Learned estimates of DFT results (not calculations):

Compound, Symmetry, System, Functional, Remark, Trap level E_t − E_v (0/−) [eV]
SrYCuSe2S, Cmcm, Se-site N, ML-r²SCAN+rVV10 with HSE06 band edges, further charges may be stable, 0.30
Ga2TeSe2, I-42m, Se on Ga's site, ML-HSE06 hybrid DFT, further charges may be stable, 0.82
BaPdTeO6, P312, Te-site Sb, ML-r²SCAN with HSE06 band edges, further charges may be stable, 1.14
ordered CdTe0.5Se0.5, I-42d, Cd vacancy, ML-HSE06 hybrid DFT, further charges may be stable, 0.61
Sr3As4, Fdd2, Sn on As's site, ML-HSE06 hybrid DFT, further charges may be stable, 0.65
C9H15NO7, P21, O on N's site, ML-r²SCAN+rVV10 with HSE06 band edges, further charges may be stable, 3.68
Ti15GeO32, P-4m2, O vacancy, ML-HSE06 hybrid DFT, further charges may be stable, 3.55
Ag3Cu3Te2S8, P1, Ag vacancy, ML-HSE06 hybrid DFT, further charges may be stable, 0.03
AuCuAl2S4, I-4, S vacancy, ML-DD-RSH-CAM, further charges may be stable, 2.40
SrCuSF, P4/nmm, Cu-site Mg, ML-HSE06 hybrid DFT, further charges may be stable, 2.77
MgCdGe2As4, I-4, Ni on Mg's site, ML-r²SCAN+rVV10 with HSE06 band edges, further charges may be stable, 0.71
ordered ZrSe0.5S1.5, C2/m, Zr-site Al, ML-r²SCAN+rVV10 with HSE06 band edges, further charges may be stable, 0.14